Machine-learning estimates (not simulated directly).

LaSi6Zn6 (Immm, no. 71) by ML-DFT (r2SCAN) → plasmonic quality −ε1/ε2 at 633 nm 0.17
Ca8MgZn2 (C2/m) by ML-DFT (r2SCAN) → plasmonic quality −ε1/ε2 at 633 nm 1.35
Y4Ca3Zn (P4/mmm, no. 123) by ML-DFT (r2SCAN) → plasmonic quality −ε1/ε2 at 633 nm 0.57
Y2Hf6ScZn9 (P4/mmm, no. 123) by ML-DFT (r2SCAN) → plasmonic quality −ε1/ε2 at 633 nm 0.00
LaAu3Zn9 (P-6, no. 174) by ML-DFT (r2SCAN) → plasmonic quality −ε1/ε2 at 633 nm 0.60
K3Au5Zn (Imma, no. 74) by ML-DFT (r2SCAN) → plasmonic quality −ε1/ε2 at 633 nm 0.13
Ba6La4Sc25Pd5 (Fmmm) by ML-DFT (r2SCAN) → plasmonic quality −ε1/ε2 at 633 nm 0.23
Ca7Mg6NbIr6 (Immm, no. 71) by ML-DFT (r2SCAN) → plasmonic quality −ε1/ε2 at 633 nm 0.22
LaAg13 (Fm-3c, no. 226) by ML-DFT (r2SCAN) → plasmonic quality −ε1/ε2 at 633 nm 1.82
La4NiAc5 (P21/m, no. 11) by ML-DFT (r2SCAN) → plasmonic quality −ε1/ε2 at 633 nm 0.45
SrTa4S8 (P-1, no. 2) by ML-r2SCAN+rVV10 → plasmonic quality −ε1/ε2 at 633 nm 0.00
Ti4Pd3Co2 (I-43m, no. 217) by ML-DFT (r2SCAN) → plasmonic quality −ε1/ε2 at 633 nm 0.01
Ba4CaLaSi6Ge6 (P6/mmm) by ML-DFT (r2SCAN) → plasmonic quality −ε1/ε2 at 633 nm 0.13
Ho5Sb4Se (I4/m) by ML-DFT (r2SCAN) → plasmonic quality −ε1/ε2 at 633 nm 0.00
Cu7GaSb2As2 (I4/mmm, no. 139) by ML-DFT (r2SCAN) → plasmonic quality −ε1/ε2 at 633 nm 0.80
CeY9Sc3GaIr25 (Cmmm, no. 65) by ML-DFT (r2SCAN) → plasmonic quality −ε1/ε2 at 633 nm 0.13